ML-DFT (r2SCAN) gives a (110)-oriented ZnSnN2 surface (space group #115) (from the bulk band edges) an IP of 5.61 eV.

ML-DFT (r2SCAN) gives Rh5HfSb (space group P4/mmm) a Drude plasma energy ħΩ_p of 4.63 eV.

ML-r²SCAN+rVV10 predicts that a dilute solid solution of antimony in Bi (space group #166) has a solution enthalpy referenced to the pure solute element of 0.09 eV.

ML-DFT (r2SCAN) predicts that the CaBa/a-ZrO2 interface (remark: a learned potential made the glass; this method failed a lab check) has an effective metal work function of 3.53 eV.

an ML model of a dielectric-dependent hybrid+SOC gives K0.5Ag0.5SbO3/NaTaO3 (substrate: GdScO3(001)) (remark: this method failed a lab check) a conduction band offset (second layer relative to the first layer) of 2.40 eV.

ML-DFT-PBEsol predicts that Ru3RhGa4 (space group #47) has a bulk modulus B of 228 GPa.

ML-r²SCAN+rVV10 with HSE06 band edges predicts that Cmcm NbB(010) on Pnma SrV2O6(001) (remark: this method failed a lab check) has an electron Schottky barrier of 0.55 eV.

ML-r²SCAN+rVV10 predicts that Sn(100)/ZnGeN2(010) (remark: this method failed a lab check) has a work of interfacial separation of 1.31 J m⁻².

ML-hybrid DFT (HSE06) gives Cs3Ge2Cl7 (space group #8) a predicted band-gap energy of 2.50 eV.

ML-DFT (r2SCAN) gives Sc4Mg5In (space group #58) a bulk modulus B of 51.6 GPa.

ML-DFT (r2SCAN) gives LiGa2RuO6 (space group P21/c) (remark: without LO-TO splitting) a highest Γ-point phonon frequency of 761 cm^-1.

ML-DFT (r2SCAN) gives a (101)-oriented AgLiAs2 surface (space group #122) a γ_surf of 0.39 J m⁻².

ML-hybrid DFT (HSE06) predicts that Al2Sn (space group #136) has a predicted band-gap energy of 0.00 eV.

ML-r²SCAN+rVV10 gives HgCdSi2As4 (space group #17) a r2SCAN-BTE orientationally averaged lattice thermal conductivity at 300 K in the isotopically pure limit of 2.07 W m-1 K-1.

ML-HSE06+SOC gives InGaAs (In fraction 0.5)/CdMgSe (Cd fraction 0.3125) (substrate: Zn0.125Cd0.875Se(001)) (remark: this method failed a lab check) a valence band offset (first layer relative to the second layer) of 1.44 eV.

ML-r²SCAN+rVV10 predicts that amorphous Nb48Zr44Si8 oxide (remark: a learned potential made the glass) has a mass per unit volume of 4.73 g/cm^3.